Surrogate-model predictions for materials that may not exist.

compound & symmetry & case & theory & remark & result \\
\hline
rhombohedral V$_2$Si$_2$Mo$_2$O$_{15}$ & No. 146 & oxygen vacancy migration, ion charge: -2, path: the easiest & ML-r2SCAN+U+rVV10 on a learned potential's paths & - & activation energy for migration 0.98 eV \\
melt-quenched amorphous (GeO$_2$)$_{0.573}$(SiO$_2$)$_{0.346}$(Ta$_2$O$_5$)$_{0.081}$ & - & - & ML-r2SCAN with HSE06's shift & a learned potential made the glass; this method failed a lab check & predicted Tauc gap 5.38 eV \\